Machine-learning estimates, not calculations

Task: estimate the surrogate r2SCAN+rVV10 result for Ir$_{3}$Si$_{4}$(100) [Pnma] on top of TiAl(110) [P4/mmm].
Answer: work of separation W$_{sep}$ 3.5 J/m²

Task: estimate the surrogate r2SCAN+rVV10 result for YPt$_{3}$(111) [Pm$\bar{3}$m] on top of V(110) [Im$\bar{3}$m].
Answer: work of separation W$_{sep}$ 4.8 J/m²

Q: What does surrogate r2SCAN+rVV10 give for ZrH$_{2}$(101) [I4/mmm] on top of V$_{6}$Si$_{5}$(010) [Ibam]?
A: The work of separation W$_{sep}$ is 2.9 J/m².

Task: estimate the surrogate r2SCAN+rVV10 result for Fm-3m VN(100) on I4/mmm MoSi2(001).
Answer: work of separation W$_{sep}$ 1.9 J/m²

Task: estimate the surrogate r2SCAN+rVV10 result for I4/mmm In(101) on P63/mmc CuScO2(10-10) (remark: this method failed a lab check: work of separation).
Answer: work of separation W$_{sep}$ 0.6 J/m²

Task: estimate the surrogate r2SCAN+rVV10 result for CaHCl(001) [P4/nmm] on top of ZnTe(100) [F$\bar{4}$3m].
Answer: work of separation W$_{sep}$ 0.2 J/m²

Task: estimate the surrogate r2SCAN+rVV10 result for Pnma BeAl2O4(101) on Cmcm Ta3N5(110).
Answer: work of separation W$_{sep}$ 2 J/m²

Q: What does surrogate r2SCAN+rVV10 give for P63/mmc AlTi4N3(0001) on R-3c Ni3C(01-12)?
A: The work of separation W$_{sep}$ is 5.2 J/m².

Task: estimate the surrogate r2SCAN+rVV10 result for TiSi$_{2}$(001) [Fddd] on top of CdS(0001)B [P6$_{3}$mc] (remark: this method failed a lab check: work of separation).
Answer: work of separation W$_{sep}$ 1.4 J/m²

Task: estimate the surrogate r2SCAN+rVV10 result for Fm-3m Co(110) on P-3m1 TiS2(0001) (remark: this method failed a lab check: work of separation).
Answer: work of separation W$_{sep}$ 1.7 J/m²

Task: estimate the surrogate r2SCAN+rVV10 result for YSi$_{2}$(11$\bar{2}$0) [P6/mmm] on top of SrZn$_{2}$P$_{2}$(0001) [P$\bar{3}$m1] (remark: this method failed a lab check: work of separation).
Answer: work of separation W$_{sep}$ 1.5 J/m²

Q: What does surrogate r2SCAN+rVV10 give for LaCu$_{2}$(10$\bar{1}$1) [P6/mmm] on top of ScPt$_{3}$(100) [Pm$\bar{3}$m]?
A: The work of separation W$_{sep}$ is 3.6 J/m².

Q: What does surrogate r2SCAN+rVV10 give for NbRu(101) [P4/mmm] on top of PtS(101) [P4$_{2}$/mmc] (remark: this method failed a lab check: work of separation)?
A: The work of separation W$_{sep}$ is 3.1 J/m².

Task: estimate the surrogate r2SCAN+rVV10 result for Pd(110) [Fm$\bar{3}$m] on top of WN(10$\bar{1}$2) [P$\bar{6}$m2].
Answer: work of separation W$_{sep}$ 4.7 J/m²

Q: What does surrogate r2SCAN+rVV10 give for Pr$_{2}$O$_{3}$(0001) [P$\bar{3}$m1] on top of SiC(111)A [F$\bar{4}$3m]?
A: The work of separation W$_{sep}$ is 2.4 J/m².

Q: What does surrogate r2SCAN+rVV10 give for PtIn$_{2}$(111) [Fm$\bar{3}$m] on top of MnPS$_{3}$(001) [C2/m] (remark: this method failed a lab check: work of separation)?
A: The work of separation W$_{sep}$ is 0.4 J/m².

Task: estimate the surrogate r2SCAN+rVV10 result for YPt$_{3}$(111) [Pm$\bar{3}$m] on top of Pt$_{2}$B(10$\bar{1}$0) [P6$_{3}$/mmc].
Answer: work of separation W$_{sep}$ 3.7 J/m²

Q: What does surrogate r2SCAN+rVV10 give for Gd$_{2}$BiO$_{2}$(001) [I4/mmm] on top of ZrSi(010) [Cmcm]?
A: The work of separation W$_{sep}$ is 2.2 J/m².

Q: What does surrogate r2SCAN+rVV10 give for LaMg$_{3}$(100) [Fm$\bar{3}$m] on top of LuMg(100) [Pm$\bar{3}$m]?
A: The work of separation W$_{sep}$ is 2.4 J/m².

Q: What does surrogate r2SCAN+rVV10 give for BaTiO$_{3}$(110) [P4mm] on top of SrZrO$_{3}$(001) [Pnma]?
A: The work of separation W$_{sep}$ is 2.8 J/m².

Task: estimate the surrogate r2SCAN+rVV10 result for Cr(100) [Im$\bar{3}$m] on top of BaHCl(001) [P4/nmm] (remark: this method failed a lab check: work of separation).
Answer: work of separation W$_{sep}$ 0.3 J/m²

Task: estimate the surrogate r2SCAN+rVV10 result for Ti$_{3}$Se$_{4}$(10$\bar{1}$0) [P6$_{3}$/m] on top of Co$_{2}$FeSi(111) [Fm$\bar{3}$m].
Answer: work of separation W$_{sep}$ 2.5 J/m²

Task: estimate the surrogate r2SCAN+rVV10 result for SmRh(111) [Pm$\bar{3}$m] on top of VNi$_{3}$(101) [I4/mmm].
Answer: work of separation W$_{sep}$ 4.1 J/m²

Task: estimate the surrogate r2SCAN+rVV10 result for CoPt(101) [P4/mmm] on top of IrO$_{2}$(100) [P4$_{2}$/mnm].
Answer: work of separation W$_{sep}$ 2.8 J/m²

Task: estimate the surrogate r2SCAN+rVV10 result for LaN(100) [Fm$\bar{3}$m] on top of HfO$_{2}$(100) [P4$_{2}$/nmc].
Answer: work of separation W$_{sep}$ 1.1 J/m²

Q: What does surrogate r2SCAN+rVV10 give for PaAs(100) [Fm$\bar{3}$m] on top of Mg$_{3}$Sb$_{2}$(01$\bar{1}$1) [P$\bar{3}$m1] (remark: this method failed a lab check: work of separation)?
A: The work of separation W$_{sep}$ is 0.7 J/m².

Task: estimate the surrogate r2SCAN+rVV10 result for Pn-3m Cu2O(110) on R-3c LaAlO3(10-14).
Answer: work of separation W$_{sep}$ 1.3 J/m²

Q: What does surrogate r2SCAN+rVV10 give for Be(0001) [P6$_{3}$/mmc] on top of PtSe$_{2}$(0001) [P$\bar{3}$m1]?
A: The work of separation W$_{sep}$ is 0.5 J/m².

Q: What does surrogate r2SCAN+rVV10 give for FeNi$_{3}$(100) [Pm$\bar{3}$m] on top of NbGe$_{2}$(10$\bar{1}$0) [P6$_{2}$22]?
A: The work of separation W$_{sep}$ is 3.9 J/m².

Task: estimate the surrogate r2SCAN+rVV10 result for In$_{2}$Si$_{2}$O$_{7}$(110) [C2/m] on top of PtF$_{4}$(010) [Fdd2].
Answer: work of separation W$_{sep}$ 0.4 J/m²

Q: What does surrogate r2SCAN+rVV10 give for Cu(001) on Mg-ended KMgF3(001) (cubic perovskite structure) (remark: this method failed a lab check: a work of adhesion's change between two substrates)?
A: The work of separation W$_{sep}$ is 0.5 J/m².

Task: estimate the surrogate r2SCAN+rVV10 result for ZrSi$_{2}$(010) [Cmcm] on top of MgSc$_{2}$S$_{4}$(110) [Fd$\bar{3}$m] (remark: this method failed a lab check: work of separation).
Answer: work of separation W$_{sep}$ 1.6 J/m²